{"compound": "AcRb2KF6", "space_group": "C2/m", "method": "ML-r2SCAN", "electron effective mass [electron masses]": 0.56}
{"compound": "Fe5GaTa4Y2O22", "space_group": "P2_1", "method": "ML-r2SCAN", "electron effective mass [electron masses]": 16.2}
{"compound": "ordered CaAl0.4In0.6F5", "space_group": "Immm", "method": "ML-r2SCAN", "electron effective mass [electron masses]": 0.75}
{"compound": "SnMgLi2H6", "space_group": "R3", "method": "ML-r2SCAN", "electron effective mass [electron masses]": 0.50}